Estimated by a model fitted to DFT

Crystal, Theory, Remark, W_sep [J/m^2]
LuPd(111) covered by Au(111), ML-estimated r²SCAN+rVV10, -, 3.33
P6/mmm MgB2(10-11) on Pna21 BeSiN2(100), ML-estimated r²SCAN+rVV10, this method failed a lab check: work of separation, 2.48
Pmc21 AlGaN2(010) [wurtzite (10-10)] on Fm-3m SrF2(111), ML-estimated r²SCAN+rVV10, -, 0.72
Cu₃PSe₄(010) covered by VP(101̄0), ML-estimated r²SCAN+rVV10, this method failed a lab check: work of separation, 1.15